Machine-learning estimates.

[ML-r2SCAN+rVV10 with HSE06 band edges] KNdS2(10-14)/InP(110) interface, lattice match 2 (remark: 4f levels left out): valence offset (film less substrate) = -1.08 eV
[ML-r2SCAN+rVV10 with HSE06 band edges] Ca4P2O(001)/Si(110) interface: valence offset (film less substrate) = -1.01 eV